Machine-learning estimates for materials that may not exist (not simulated directly).

compound; symmetry; functional; predicted band gap [eV]
WSO; P6122; ML-DFT-HSE06; 1.68